We used a machine-learned model to estimate what the named method would give for every value below; these are not calculations or measurements. Some random noise has been added.

If you need the defect-pair binding energy (all species neutral, positive for attraction) for B at an interstitial site paired with vanadium at an interstitial site at nearest-neighbour distance in Si, estimated HSE06 gives 1.90 eV.
For the nearest-neighbour configuration of Au substituting for Si and Na at a site normally held by Ge in SiGe (F-43m), the estimated HSE06 binding energy (drop in energy from two distant neutral defects to one neutral pair) is 1.68 eV.
Turning to Ge with a single Ru atom replacing Ge sitting right next to the Cl interstitial (remark: all defects neutral), the estimated HSE06 pairwise binding energy amounts to about 0.6 eV.
For a defect pair in SiGe (F-43m) with Zr on the Si sublattice next to Co at an interstitial site, the neutral-pair binding energy (positive when the pair is more stable than its separate neutral parts) at the estimated HSE06 level of theory is 1.42 eV.
This section concerns one Nb atom in an interstitial position held at the vacancy-dopant cluster Sn4V in silicon, whose interstitial trapping energy (energy before capture minus energy after, neutral charge states throughout) in estimated HSE06 is 1.5 eV.
For the total binding energy (neutral cluster relative to all its separate neutral parts, positive if bound) for the Bi2N2V cluster in silicon, the estimated HSE06 value is about 8.7 eV.
With estimated HSE06, the pair binding energy for a single Sc atom replacing Si with a single Br atom replacing Si as its nearest neighbour in SiGe (remark: all defects neutral) is 1.2 eV.
